Values estimated by a neural network for known or invented materials

AgAl3Cs2B6N6 [P6_3mc] by ML-DFT-r2SCAN -> cohesive energy 5.6 eV per atom
KBiSO4Br2 [P2_12_12_1] by ML-DFT-r2SCAN -> cohesive energy 3.8 eV per atom
RuMgLaRaO6 [I-4] by ML-DFT-r2SCAN -> cohesive energy 5.6 eV per atom
Pt6MnMo [Fm-3m] by ML-DFT-r2SCAN -> cohesive energy 5.7 eV per atom
Ba3WC3 [P63] by ML-DFT-r2SCAN -> cohesive energy 5.3 eV per atom
Ga2Pd3Mg [P4/mmm] by ML-DFT-r2SCAN -> cohesive energy 3.9 eV per atom
CdBa3Se [P2_1/m] by ML-r²SCAN+rVV10 -> cohesive energy 3.1 eV per atom
SnHf4N2 [Immm] by ML-DFT-r2SCAN -> cohesive energy 6.6 eV per atom
WSc [Fd-3m] by ML-DFT-r2SCAN -> cohesive energy 5.8 eV per atom
ZnZr4TiSb2 [I4/mcm] by ML-r²SCAN+rVV10 -> cohesive energy 5.2 eV per atom
HgPtK [F-43m] by ML-DFT-r2SCAN -> cohesive energy 2.4 eV per atom
YTb2N [P-31m] by ML-DFT-r2SCAN -> cohesive energy 5.3 eV per atom
N3Ni5Al [Cmmm] by ML-DFT-r2SCAN -> cohesive energy 4.7 eV per atom
Na2RaKCs2Te6 [P2_1] by ML-DFT-r2SCAN -> cohesive energy 2.8 eV per atom
Sc3Ni3Mn2 [Pmmm] by ML-DFT-r2SCAN -> cohesive energy 4.4 eV per atom
Ga4Mn2Ni5 [P-1] by ML-DFT-r2SCAN -> cohesive energy 4.0 eV per atom
GdCa2Y5O11 [C2/m] by ML-DFT-r2SCAN -> cohesive energy 6.9 eV per atom
BiPd2Y6Se3 [C2/m] by ML-DFT-r2SCAN -> cohesive energy 5.0 eV per atom
Y5In2Au5 [P-6m2] by ML-DFT-r2SCAN -> cohesive energy 4.4 eV per atom
Tb4Sb2Mo3N4 [Pm-3m] by ML-DFT-r2SCAN -> cohesive energy 5.5 eV per atom
GaNi2Mg [Fm-3m] by ML-DFT-r2SCAN -> cohesive energy 3.8 eV per atom
Rb4PbMo3O12 [Im-3m] by ML-DFT-r2SCAN -> cohesive energy 4.9 eV per atom
In4IrMn [I4/mcm] by ML-DFT-r2SCAN -> cohesive energy 3.5 eV per atom
Ta3HfCN3 [P-3m1] by ML-DFT-r2SCAN -> cohesive energy 7.8 eV per atom